Output of a DFT surrogate for real and hypothetical materials (not first-principles results):

crystal	space group	case	method	result
ZrTa2GaGe2	P63/mmc	(20-21) surface	ML-r²SCAN	surface energy γ 1.79 J/m²
V₂Zn₃Hg₄Te₁₂	Cmme, #67	-	ML-r2SCAN+D4	formation energy per atom -0.28 eV per atom
CsV₃O₆(SO₃)₂	P6₃, #173	-	ML-r2SCAN+rVV10	K_0 52 GPa
Ca₂Cu₃MgAs₄	P-42m, #111	-	ML-r²SCAN	K_0 75 GPa